# Values estimated by a neural network for possibly hypothetical materials (not calculations)

Task: estimate the ML-DFT (r2SCAN) result for the (0 1 0) facet of GaTe3W in Cmm2.
Answer: surface energy 0.06 J/m²

Task: estimate the ML-r2SCAN+rVV10 result for the (2 0 -1) facet of Cu2HgInTeSe3 in Cm.
Answer: surface energy 0.49 J/m²

Q: What does ML-DFT (r2SCAN) give for the (1 1 1) facet of Ba2BiIrO6 in R-3?
A: The surface energy is 0.60 J/m².

Task: estimate the ML-r2SCAN+rVV10 result for the (1 0 1) facet of SrZnBi2 in I4/mmm.
Answer: surface energy 0.60 J/m²

Q: What does ML-RPBE give for the (2 1 0) facet of Ag2PbCdTe4 in I-4?
A: The surface energy is 0.08 J/m².

Task: estimate the ML-r2SCAN+rVV10 result for the (0 0 1) facet of Pb3Er8As5Te24 in Cm.
Answer: surface energy 0.21 J/m²

Q: What does ML-DFT (r2SCAN) give for the (1 1 4) facet of Sr3GePd12 in P4/mmm?
A: The surface energy is 1.04 J/m².

Task: estimate the ML-r2SCAN+rVV10 result for the (1 1 1) facet of thallium fluoride (TlF) in Pbcm.
Answer: surface energy 0.28 J/m²

Task: estimate the ML-DFT (r2SCAN) result for the (10-11) facet of HfPt in R-3m.
Answer: surface energy 1.91 J/m²

Q: What does ML-r2SCAN+rVV10 give for the (0 1 0) facet of Ba2SrThTe7 in Imm2?
A: The surface energy is 0.41 J/m².

Task: estimate the ML-DFT (r2SCAN) result for the (3 1 0) facet of AlVCrSiO7 in C2/m.
Answer: surface energy 1.34 J/m²

Q: What does ML-DFT (r2SCAN) give for the (0001) facet of Zr24ScTe7N15 in R-3m?
A: The surface energy is 0.60 J/m².

Q: What does ML-r2SCAN+U give for the (0 1 0) facet of calcium chromate (CaCrO4) in P2/c?
A: The surface energy is 0.37 J/m².

Q: What does ML-DFT (r2SCAN) give for the (30-32) surface of TmCuAl in P-62m?
A: The surface energy is 1.53 J/m².

Task: estimate the ML-DFT (r2SCAN) result for the (1 0 0) facet of TiTc2Sn in Fm-3m.
Answer: surface energy 2.18 J/m²

Task: estimate the ML-DFT (r2SCAN) result for the (1 0 0) facet of Mg2Zn in I4/mmm.
Answer: surface energy 0.88 J/m²